Surrogate-model predictions

According to ML-HSE06, a complex of Sc at the Ga position and W at the Ga position in GaN (remark: shallow levels aren't counted) has a trap level Et − Ev (+2/+1) of 1.88 eV.

According to estimated HSE06, a complex of Ag at the Al position and an interstitial Cu atom in alpha-Al2O3 (remark: shallow levels aren't counted) has a trap level Et − Ev (+2/+1) of 0.8 eV.

According to ML-HSE06, Ga on Al's site next to Te on N's site in wurtzite AlN [P63mc] (remark: shallow levels aren't counted) has a trap level Et − Ev (+3/+2) of 0.3 eV.

At the ML-HSE06 level, P on O's site next to interstitial Cu in monoclinic HfO2 [P21/c] (remark: shallow levels aren't counted) shows a trap level Et − Ev (+7/+6) of 1.22 eV.

At the ML-estimated HSE06 level, a complex of a substitutional vanadium dopant and an interstitial vanadium atom in Si (remark: shallow levels aren't counted) shows a trap level Et − Ev (+2/+1) of 0.03 eV.

At the ML-predicted HSE06 level, a complex of As at the Si position and an interstitial vanadium atom in alpha-quartz SiO2 [#154] (remark: shallow levels aren't counted) shows a trap level Et − Ev (-1/-2) of 7.41 eV.

At the ML-predicted HSE06 level, a complex of Li at the Zr position and Re at the Zr position in monoclinic ZrO2 (remark: shallow levels aren't counted) shows a trap level Et − Ev (+2/0) of 1.06 eV.

At the ML-estimated HSE06 level, C on N's site next to Na on Si's site in Si2N2O [Cmc21] (remark: shallow levels aren't counted) shows a trap level Et − Ev (-2/-3) of 4.05 eV.